Estimated by a model fitted to DFT

crystal	theory	remark	work of separation [J/m2]
P213 FeSi(110) on F-43m BeSe(110)	ML-predicted r2SCAN+rVV10	-	0.91
Ir(111) [Fm-3m]/PrOBr(001) [P4/nmm] interface	ML-predicted r2SCAN+rVV10	this method failed a lab check: work of separation	0.51
Mo3B2(100) [P4/mbm]/Ta2Ni(110) [I4/mcm] interface	ML-predicted r2SCAN+rVV10	-	5.19
NbN(10-10) [P-6m2]/TiCoSb(110) [F-43m] interface	ML-predicted r2SCAN+rVV10	this method failed a lab check: work of separation	1.9